{"compound": "CrHf2TaO8", "space_group": "I-42m", "method": "ML-GGA-PBEsol", "bulk modulus [GPa]": 229}
{"compound": "HfRh/ZrO2 gate stack", "method": "ML-r²SCAN", "remark": "a learned potential made the glass", "work of adhesion W_ad for rigid separation [J/m²]": 3.6}
{"compound": "Ba3Zn2O5", "space_group": "Pbcn", "system": "C on O's site", "method": "ML-DD-RSH-CAM", "remark": "further charges may be stable", "acceptor level (0/1-) above E_v [eV]": 3.7}
{"compound": "largely disordered Tl3Ni/Al2O3 gate stack, with 7 interfacial O atoms per nm²", "method": "ML-r²SCAN", "remark": "a learned potential made the glass", "work of adhesion W_ad for rigid separation [J/m²]": 2.0}
{"compound": "amorphous Ge52Bi48 oxide", "method": "ML-r²SCAN", "remark": "a learned potential made the glass", "static relative permittivity ε_r": 16}
{"compound": "amorphous germanium-arsenic-antimony-tellurium-sulfur (12 at.% Ge, 30 at.% As, 27 at.% Sb, 11 at.% Te and 20 at.% S)", "method": "an ML model of a learned potential", "mass density (ρ) [g/cm3]": 4.9}
{"compound": "ZrNi2Ga on Si(001)", "method": "ML-r²SCAN", "interface energy [J/m²]": 0.1}
{"compound": "CsBeSbTe3", "space_group": "P21/m", "method": "ML-r2SCAN+rVV10", "estimated band gap [eV]": 1.1}
{"compound": "rhombohedral RbNdO2(10-14)/tetragonal Ca4As2O(001) interface", "method": "ML-r2SCAN+rVV10", "remark": "this method failed a lab check", "separation work [J/m²]": 0.8}
{"compound": "K4U4TiMoS12", "space_group": "Pmm2", "method": "ML-r2SCAN+rVV10", "bulk modulus [GPa]": 52}
{"compound": "ordered InAs0.8P0.2", "space_group": "P21", "method": "ML-r²SCAN", "electron effective mass m* [m0]": 0.05}
{"compound": "amorphous Co39Ni37B24", "method": "ML-r²SCAN", "remark": "a learned potential made the glass; the modulus is about 15% above a fully relaxed glass's", "E [GPa]": 160}
{"compound": "a-SiO2/a-HfO2 interface with Po–Tb oxide interlayer (cation ratio 50:50)", "method": "ML-r²SCAN", "remark": "a learned potential made the glass; this method failed a lab check; the HfO2 is largely crystalline", "shift in threshold voltage [V]": -0.74}
{"compound": "Bi4Ta2O11", "space_group": "P-1", "system": "Ta-site Ge (Ge_Ta)", "method": "ML-DD-RSH-CAM", "remark": "further charges may be stable", "donor level (1+/0) above E_v [eV]": 0.9}
{"compound": "B1 NdS(100)/cubic InP(110) Schottky contact", "method": "ML-r2SCAN+rVV10 with HSE06 band edges", "remark": "this method failed a lab check; 4f levels left out", "electron Schottky barrier [eV]": 0.4}
{"compound": "InGaAs (In fraction 0.8125)/CdSe interface grown on GaSb(001)", "method": "ML-HSE06 with spin–orbit coupling", "remark": "this method failed a lab check", "band offset VBM(In0.8125Ga0.1875As) − VBM(CdSe) [eV]": 0.8}
{"compound": "SrSn0.75Ge0.25O3/PbTiO3 interface grown on KNbO3(001)", "method": "an ML model of a dielectric-dependent hybrid with spin–orbit coupling", "remark": "this method failed a lab check", "band offset CBM(PbTiO3) − CBM(SrSn0.75Ge0.25O3) [eV]": 0.0}
{"compound": "V2GaBC2", "space_group": "Pmmm", "method": "ML-r²SCAN", "ΔE_f [eV/atom]": -0.4}
{"compound": "KLaMgWO6", "space_group": "Pc", "method": "ML-r2SCANh", "electronic dielectric constant": 4.0}
{"compound": "amorphous S28As6Sb53Se13", "method": "an ML model of a learned potential", "mass density (ρ) [g/cm3]": 5.0}
{"compound": "amorphous Si73Al23B4 oxide", "method": "ML-r²SCAN", "remark": "a learned potential made the glass", "static relative permittivity ε_r": 4.3}
{"compound": "TiGe2N4", "space_group": "I-42d", "system": "interstitial Ge (Ge_i) diffusion, ion charge: 2, path: the easiest", "method": "ML-r2SCAN on a learned potential's paths", "E_m [eV]": 1.0}
{"compound": "Cr3AgC", "space_group": "Pm-3m", "method": "ML-r²SCAN", "plasma energy ħω_p [eV]": 2.6}
{"compound": "Sc2RhIr", "space_group": "Fm-3m", "method": "ML-r²SCAN", "plasma energy ħω_p [eV]": 3.7}
{"compound": "orthorhombic Sr3Sn2O7(100)/tetragonal In2S3(001)", "method": "ML-r2SCAN+rVV10 with HSE06 band edges", "band offset VBM(Sr3Sn2O7) − VBM(In2S3) [eV]": -1.2}
{"compound": "Sn3Sb/ZrO2 gate stack", "method": "ML-r²SCAN", "remark": "a learned potential made the glass; this method failed a lab check", "metal gate effective work function [eV]": 4.3}
{"compound": "Co8NiMo6Se3S17", "space_group": "P-1", "method": "ML-r²SCAN", "bulk modulus [GPa]": 59}
{"compound": "Hf2V2CdGa4CuO19", "space_group": "Cmmm", "method": "ML-HSE", "estimated band gap [eV]": 0.8}
{"compound": "Sb", "space_group": "R-3m", "system": "isolated Mn solute atom", "method": "ML-r2SCAN+rVV10", "enthalpy of solution from the pure element [eV]": 0.6}
{"compound": "PdTe", "space_group": "P4/nmm", "method": "ML-r2SCAN+U+rVV10", "remark": "without LO-TO splitting", "maximum zone-center phonon frequency (no LO-TO splitting) [cm-1]": 177}
{"compound": "SrPbF6", "space_group": "P4mm", "method": "ML-r²SCAN", "remark": "without LO-TO splitting", "maximum zone-center phonon frequency (no LO-TO splitting) [cm-1]": 532}
{"compound": "Mg4Bi2Pt2Au", "space_group": "Pnma", "system": "(100) face", "method": "ML-r²SCAN", "work function Φ [eV]": 4.0}